Rough figures, taken from calculations and perturbed at random.

Approximate hybrid DFT (HSE06) | interstitial C next to interstitial H in diamond cubic Si (Fd-3m) | binding energy of the complex (neutral pair from neutral constituents, isolated defects minus complex) | about 2.82 eV
Property: φBn; system: Na on CdS(0001) (remark: this method failed a lab check: a barrier's change between two contacts on one III–V crystal; this method failed a lab check: a barrier's change between two nitrides or other such compounds on Si or Ge); approximate r2SCAN with HSE06 band edges value: -0.32 eV.
At the approximate hybrid DFT (HSE06) level, the binding energy of the complex (Sn_In⁺¹ + Oᵢ⁺¹ -> (Sn_In–Oᵢ)⁺², isolated defects minus complex) for a nearest-neighbor Oᵢ–Sn_In pair in Ga1 In1 O4 Zn1 (P2/m, an ordered alloy) is -0.2 eV.
The approximate DFT (r2SCAN) binding energy of the complex (C_O⁺⁶ + Mg_Al⁻¹ -> (C_O–Mg_Al)⁺⁵, isolated defects minus complex) for a nearest-neighbor Mg_Al–C_O pair in alpha-Al₂O₃ (R3̄c) (remark: C_O–Mg_Al(+5) may not be converged; C_O(+6) may not be converged) is 3.39 eV.
The approximate DFT (r2SCAN) functional places the dopant energy at the interface relative to that in bulk GaN for H as an interstitial at the interface of AlN on GaN(0001) (2.85×10¹⁴ per cm²) at about 0.02 eV.
Entry for a nearest-neighbor Vac_O–Zr_Ga pair in beta-Ga₂O₃ (C2/m): approximate hybrid DFT (HSE06) binding energy of the complex (neutral pair from neutral constituents, isolated defects minus complex) = about 0.09 eV.
For the (-2/-1) CTL above the VBM for Au_Si in diamond cubic Si (Fd3̄m) (remark: at or just beyond a band edge in HSE06), the approximate hybrid DFT (HSE06) value is about 1.46 eV.
The predicted relative energy when substituting for Si in the first Si atomic layer (main interface site = 0) for In_Si at the GaP/Si(001) heterointerface (1.69×10¹⁴ per cm²), using approximate hybrid DFT (HSE06), is about 0.02 eV.
Note on monolayer HfS2 on Al(100): work per unit area to rigidly separate the interface with approximate r2SCAN+rVV10 is about 0.69 J m-2.
